Machine-learning estimates, not calculations

compound & theory & remark & result \\
\hline
Co(0001) on TiSi(210) (FeB structure) & ML-predicted r²SCAN+rVV10 & this method has passed no lab check, and failed one on pairs that react & interfacial cleavage energy 3.8 J/m² \\
P213 PdGa(100) on Cmcm NiB(111) & ML-predicted r²SCAN+rVV10 & - & work of separation (WoS) 2.2 J/m² \\
Cr5B3(001)/RbLaO2(10-14) & ML-predicted r²SCAN+rVV10 & this method failed a lab check: work of separation & work of separation (WoS) 1.2 J/m² \\
Im-3m W(110) on I4/mmm Gd2BiO2(103) & ML-predicted r²SCAN+rVV10 & - & work of separation (WoS) 2.6 J/m² \\
ZrGe(001)/Ra(110) & ML-predicted r²SCAN+rVV10 & - & work of separation (WoS) 1.3 J/m² \\
TbZn(110)/Ag(111) & ML-predicted r²SCAN+rVV10 & - & work of separation (WoS) 2.2 J/m² \\
Nb2AlC(0001)/Ni3N(0001) & ML-predicted r²SCAN+rVV10 & - & work of separation (WoS) 5.6 J/m² \\
BiPO4(0001)/MnTe(0001) & ML-predicted r²SCAN+rVV10 & - & work of separation (WoS) 0.8 J/m² \\
LiPb(10-11)/Ru2Si(010) & ML-predicted r²SCAN+rVV10 & - & work of separation (WoS) 2.1 J/m² \\
Hf(0001) on top of AlF3(10−10) & ML-predicted r²SCAN+rVV10 & this method failed a lab check: a work of adhesion's change between two substrates & interfacial cleavage energy 1.7 J/m² \\
Ir2Si(001)/TiGa3(001) & ML-predicted r²SCAN+rVV10 & - & work of separation (WoS) 3.9 J/m² \\
MgAg(110)/Ni3P(101) & ML-predicted r²SCAN+rVV10 & - & work of separation (WoS) 2.4 J/m² \\
NdTe(100)/V3S(110) & ML-predicted r²SCAN+rVV10 & - & work of separation (WoS) 1.7 J/m² \\
Ag(111)/TaB(111) & ML-predicted r²SCAN+rVV10 & - & work of separation (WoS) 2.5 J/m² \\
BaSe3(001)/BaGeF6(10-10) & ML-predicted r²SCAN+rVV10 & - & work of separation (WoS) 0.3 J/m² \\
Pnma Nb2C(100) on P-3m1 HfS2(0001) & ML-predicted r²SCAN+rVV10 & this method failed a lab check: work of separation & work of separation (WoS) 1.9 J/m² \\